ML-r2SCAN+rVV10 predicts that single-layer ZrNCl in contact with Pt (110) has an unrelaxed interfacial cleavage energy of 0.6 J m⁻².